1. Mg2Au on a F-terminated diamond(110) substrate: ML-r2SCAN with HSE06 band edges (remark: this method failed a lab check) hole injection barrier 4.7 eV
2. TaMoN on AlN(000-1): ML-r2SCAN with HSE06 band edges (remark: this method failed a lab check) hole injection barrier 3.3 eV
3. TiAl on a diamond(001) substrate: ML-r2SCAN with HSE06 band edges (remark: this method failed a lab check) hole injection barrier 1.4 eV
4. Na on AlN(000-1): ML-r2SCAN with HSE06 band edges (remark: this method failed a lab check) hole injection barrier 1.7 eV